## AlAs/InP on InP(001)
ML-HSE06 with spin–orbit coupling results
remark: this method failed a lab check
valence band discontinuity ΔEv (positive if higher in AlAs): 0.1 eV

## a-Si₅₂Sb₉Se₃₉
ML-r2SCAN with HSE06's shift results
remark: a learned potential made the glass; this method failed a lab check
estimated optical gap E_opt from Tauc extrapolation: 1.5 eV

## MgCu4Sn-type Ni₄MgY(100) surface
ML-RPBE results
DFT-RPBE adsorption energy E_ads of C: 2.1 eV

## Ru₂Ca₂P₂N in C2/m
ML-r²SCAN results
ΔEf: -1.0 eV atom⁻¹

## C10H5BrO3 in P-1
ML-r2SCAN+rVV10 results
estimated E_gap: 2.3 eV

## Co₈Mg₃Ca₉H₃₆Cl₁₂ in P-4m2
ML-r²SCAN results
hole effective mass: 23 m_0

## Ag₂Si₃ in C2/m
ML-r²SCAN results
bulk modulus B0: 91 GPa

## amorphous In23S77
ML-r2SCAN+rVV10 results
remark: a learned potential made the glass
density: 3.3 g cm⁻³

## NaMoO₅PCl in P4/nmm
ML-r2SCAN+U results
remark: without LO-TO splitting
highest phonon wavenumber at q = 0 (without LO–TO splitting): 1173 1/cm

## Fm-3m Pb(111) on Pm-3m YMg(100)
ML-r2SCAN+rVV10 results
remark: this method failed a lab check
work of separation per unit area: 2.0 J m⁻²

## Cu₃Gd₄O₄S₄ in I-42m
ML-r²SCAN results
ΔEf: -2.3 eV atom⁻¹

## Ge2SeS3 in Cm, S vacancy
ML-HSE06 results
remark: further charges may be stable
(0/−1) CTL above the VBM: 2.5 eV

## MgS0.375Te0.625/In0.5Al0.375Ga0.125As on CdTe(110)
ML-HSE06 with spin–orbit coupling results
remark: this method failed a lab check
valence band discontinuity ΔEv (positive if higher in MgS₀.₃₇₅Te₀.₆₂₅): -0.9 eV

## Bi₃Sc₆Hf₂N₈(110) surface in Cm
ML-r²SCAN results
work function φ: 3.6 eV

## amorphous 66.7SiO₂·21.3B₂O₃·12P₂O₅
ML-r²SCAN results
remark: a learned potential made the glass
dielectric constant κ (static): 3.9

## Li2Zn2S3 in P42/nmc
ML-HSE06 results
clamped-ion dielectric permittivity ε(∞): 4.6